Properties predicted by machine learning for materials that may not exist

Within ML-r2SCAN, non-crystalline Hf54Ir23Ta23 (remark: a learned potential made the glass; the modulus is about 15% above a fully relaxed glass's) is found to have a Young's modulus (Y) of 118 GPa.
Within ML-r2SCAN, non-crystalline Fe90Si6P4 (remark: a learned potential made the glass; the modulus is about 15% above a fully relaxed glass's) is found to have a Young's modulus (Y) of 148 GPa.
Nb2O5-WO3 glass (49.6 mol% WO3, balance Nb2O5) was studied in ML-r2SCAN+rVV10 (remark: a learned potential made the glass), where its Young's modulus (Y) equals 46.2 GPa.
Within ML-r2SCAN+rVV10, O82H18 glass (2.433 g/cm3) (remark: a learned potential made the glass) is found to have a Young's modulus (Y) of 146 GPa.
non-crystalline Al63C37 (2.651 g/cm3) was studied in ML-r2SCAN+rVV10 (remark: a learned potential made the glass), where its Young's modulus (Y) equals 212 GPa.
Within ML-r2SCAN+rVV10, Bi2O3-B2O3-GeO2-Al2O3 glass (18.2 mol% GeO2, 13.6 mol% B2O3 and 7.3 mol% Al2O3, balance Bi2O3) (remark: a learned potential made the glass) is found to have a Young's modulus (Y) of 48.1 GPa.
Al2O3-Ta2O5-ZrO2 glass (36.2 mol% Al2O3 and 21.3 mol% Ta2O5, balance ZrO2) was studied in ML-r2SCAN+rVV10 (remark: a learned potential made the glass), where its Young's modulus (Y) equals 129 GPa.
Within ML-r2SCAN, non-crystalline Co66B26W8 (remark: a learned potential made the glass; the modulus is about 15% above a fully relaxed glass's) is found to have a Young's modulus (Y) of 206 GPa.
Within ML-r2SCAN+rVV10, amorphous C66B19H8N7 at 2.647 g/cm³ (remark: a learned potential made the glass) is found to have a Young's modulus (Y) of 400 GPa.
amorphous B45Si45Nb10 was studied in ML-r2SCAN (remark: a learned potential made the glass; the modulus is about 15% above a fully relaxed glass's), where its Young's modulus (Y) equals 138 GPa.
Within ML-r2SCAN+rVV10, ZnO-SiO2 glass (26 mol% SiO2, balance ZnO) (remark: a learned potential made the glass) is found to have a Young's modulus (Y) of 83 GPa.
non-crystalline Zr73Hf20P7 was studied in ML-r2SCAN (remark: a learned potential made the glass; the modulus is about 15% above a fully relaxed glass's), where its Young's modulus (Y) equals 79 GPa.
amorphous Ge18Te39Se43 was studied in ML-r2SCAN+rVV10 (remark: a learned potential made the glass), where its Young's modulus (Y) equals 16.3 GPa.
amorphous Si91P6Al3 oxide was studied in ML-r2SCAN+rVV10 (remark: a learned potential made the glass), where its Young's modulus (Y) equals 67 GPa.
non-crystalline Fe67B20Si13 was studied in ML-r2SCAN (remark: a learned potential made the glass; the modulus is about 15% above a fully relaxed glass's), where its Young's modulus (Y) equals 183 GPa.
Nb2O5-doped TiO2 glass (14.3 mol% Nb2O5) was studied in ML-r2SCAN+rVV10 (remark: a learned potential made the glass), where its Young's modulus (Y) equals 109 GPa.
Within ML-r2SCAN+rVV10, ZnO/SiO2-doped GeO2 glass (11 mol% ZnO and 5 mol% SiO2) (remark: a learned potential made the glass) is found to have a Young's modulus (Y) of 46.8 GPa.
Within ML-r2SCAN+rVV10, amorphous P35Ga26Zn25Sn14 oxide (remark: a learned potential made the glass) is found to have a Young's modulus (Y) of 77 GPa.
Within ML-r2SCAN+rVV10, Y2O3-HfO2-Ta2O5 glass (35.3 mol% Y2O3 and 11.8 mol% Ta2O5, balance HfO2) (remark: a learned potential made the glass) is found to have a Young's modulus (Y) of 124 GPa.
Within ML-r2SCAN+rVV10, H0.51C0.49 glass (1.738 g/cm3) (remark: a learned potential made the glass) is found to have a Young's modulus (Y) of 95 GPa.
Within ML-r2SCAN+rVV10, HfO2-ZrO2-WO3 glass (43 mol% ZrO2 and 2 mol% WO3, balance HfO2) (remark: a learned potential made the glass) is found to have a Young's modulus (Y) of 142 GPa.
Si0.55Al0.4Y0.05OxNy glass (N/(N+O) = 0.28) was studied in ML-r2SCAN+rVV10 (remark: a learned potential made the glass), where its Young's modulus (Y) equals 140 GPa.
non-crystalline Hf49B27Ga24 was studied in ML-r2SCAN (remark: a learned potential made the glass; the modulus is about 15% above a fully relaxed glass's), where its Young's modulus (Y) equals 142 GPa.
GeO2-SiO2-La2O3-Al2O3 glass (39.3 mol% SiO2, 9.5 mol% La2O3 and 9.5 mol% Al2O3, balance GeO2) was studied in ML-r2SCAN+rVV10 (remark: a learned potential made the glass), where its Young's modulus (Y) equals 69 GPa.